Crystal, Symmetry, Case, Functional, Ionization energy [eV]
orthorhombic BaFeGaO4, "Cmcm, No. 63", "(101) surface, from the bulk band edges", ML-r2SCAN+U, 5.26